These calculated values have been blurred a little, so none is exact.

Within the approximate r²SCAN approximation, the E_rel (lowest found at r = 4.16 Å, q = +1, zero at the nearest pair) for a F atom occupying an O lattice site paired with an Y atom occupying an Al lattice site in α-Al2O3 takes the value about 0.01 eV.
According to approximate HSE, the binding energy (neutral pair from neutral constituents, energy released on pairing) for a B atom occupying a Ga lattice site paired with an O atom occupying an As lattice site in zinc-blende GaAs equals 0.01 eV.
In the approximate HSE description of a Hf atom occupying a Zr lattice site paired with H in an interstitial position in monoclinic ZrO2 (P21/c), the metastable (0/-1) level's depth below the conduction band minimum is 2.69 eV.
As for diffusion of Zr-site Ga via Zr vacancies in monoclinic ZrO2 (P21/c, net charge -5) (remark: The guest and the vacancy have formal charges of one sign, so they may repel, and be kept together only by the definition), the diffusion barrier in the (1 0 0) plane (upper limit) with approximate r²SCAN comes out at about 2.60 eV.
Note on a Sn atom occupying a Hf lattice site paired with a Ta atom occupying a Hf lattice site in monoclinic HfO2 (P21/c) (remark: some electrons of Sn_Hf–Ta_Hf(-2) may be the host's own; some electrons of Sn_Hf–Ta_Hf(-3) may be the host's own): (-2/-3) level relative to the valence band maximum with approximate HSE is about 5.4 eV.
In the approximate dielectric-dependent hybrid with spin–orbit coupling description of K0.5Ag0.5Ta0.5Nb0.5O3/CaZrO3, pseudomorphic on CaZrO3(001) (remark: this method failed a lab check: barrier for electrons), the conduction band step from K0.5Ag0.5Ta0.5Nb0.5O3 to CaZrO3 is 2.18 eV.
When a film of YIr2(111) on BaCO3(100) (remark: this method failed a lab check: a barrier's change between two metals on one substrate) is treated with approximate r²SCAN+rVV10 with HSE06 band edges, the p-type Schottky barrier height is 4.05 eV.
